Surrogate-model predictions

We ran ML-predicted r2SCAN+rVV10 on tetragonal Bi2O2Se (103)/tetragonal PbTiO3 (100) and found that its interface separation energy is 1.19 J/m².

When C49 ZrSi2 (010)/cubic TiIr3 (110) is calculated with ML-predicted r2SCAN+rVV10, the interface separation energy is 5.78 J/m².

When cubic SrMg (100)/tetragonal Ca4Sb2O (001) is calculated with ML-predicted r2SCAN+rVV10 (remark: this method failed a lab check: work of separation), the interface separation energy is 0.69 J/m².

We ran ML-predicted r2SCAN+rVV10 on cubic Ca (100)/fcc Ac (110) and found that its interface separation energy is 1.15 J/m².

We ran ML-predicted r2SCAN+rVV10 on marcasite-type NiSb2 (101)/hexagonal CuAlO2 (10-10) (remark: this method failed a lab check: work of separation) and found that its interface separation energy is 0.48 J/m².

When Pm-3n Mo3Ge(110) on Pm-3m BaZrO3(110) is calculated with ML-predicted r2SCAN+rVV10 (remark: this method failed a lab check: work of separation), the interface separation energy is 1.9 J/m².

We ran ML-predicted r2SCAN+rVV10 on Fd-3m Si(100) on P4/nmm LaCuOS(001) and found that its interface separation energy is 2.31 J/m².

We ran ML-predicted r2SCAN+rVV10 on Pnma BaI2(101) on Pmc21 InGaN2(110) [wurtzite (10-10)] and found that its interface separation energy is 0.84 J/m².

We ran ML-predicted r2SCAN+rVV10 on α-Ga (001)/cubic Mg2Ge (111) (remark: this method failed a lab check: work of separation) and found that its interface separation energy is 1.17 J/m².

We ran ML-predicted r2SCAN+rVV10 on hexagonal YCu5 (0001)/cubic LuPd (111) and found that its interface separation energy is 3.38 J/m².

When cubic TmAu (100)/orthorhombic W2C (101) is calculated with ML-predicted r2SCAN+rVV10, the interface separation energy is 3.85 J/m².

When Fm-3m Pd(100) on F-43m YPtSb(110) is calculated with ML-predicted r2SCAN+rVV10 (remark: this method failed a lab check: work of separation), the interface separation energy is 3.07 J/m².

When hexagonal NbAu2 (11-20)/fcc Pb (100) is calculated with ML-predicted r2SCAN+rVV10, the interface separation energy is 1.85 J/m².

When cubic HfB12 (111)/WC-type ZrTe (10-11) is calculated with ML-predicted r2SCAN+rVV10, the interface separation energy is 3.82 J/m².

We ran ML-predicted r2SCAN+rVV10 on tetragonal ZrS (001)/monoclinic HfZrO4 (001) [ferroelectric hafnia (100)] (remark: this method failed a lab check: work of separation) and found that its interface separation energy is 1.87 J/m².

We ran ML-predicted r2SCAN+rVV10 on A15 Nb3Te (110)/hexagonal CdS (11-20) (remark: this method failed a lab check: work of separation) and found that its interface separation energy is 2.36 J/m².

We ran ML-predicted r2SCAN+rVV10 on orthorhombic CaSO4 (100)/tetragonal AgInSe2 (101) and found that its interface separation energy is 0.27 J/m².

When rhombohedral KPrO2 (10-14)/tetragonal BaO2 (001) is calculated with ML-predicted r2SCAN+rVV10, the interface separation energy is 0.98 J/m².

We ran ML-predicted r2SCAN+rVV10 on trigonal SrMg2Sb2 (0001)/hexagonal MnTe (0001) and found that its interface separation energy is 0.48 J/m².

We ran ML-predicted r2SCAN+rVV10 on hexagonal GaS (0001)/tetragonal MgSiAs2 (100) and found that its interface separation energy is 0.32 J/m².

When tetragonal Zr3Te (110)/hexagonal ZrB2 (0001) is calculated with ML-predicted r2SCAN+rVV10, the interface separation energy is 7.56 J/m².

When cubic LaRu2 (111)/rhombohedral PdCoO2 (01-12) is calculated with ML-predicted r2SCAN+rVV10, the interface separation energy is 2.66 J/m².

We ran ML-predicted r2SCAN+rVV10 on Ti(0001) on YB6(111) (calcium hexaboride structure) (remark: this method has passed no lab check, and failed one on pairs that react) and found that its work of interfacial separation per unit area is 3.88 J/m².

When Mo(110) on Ni2B(112) (CuAl2 structure) is calculated with ML-predicted r2SCAN+rVV10 (remark: this method has passed no lab check, and failed one on pairs that react), the work of interfacial separation per unit area is 4.94 J/m².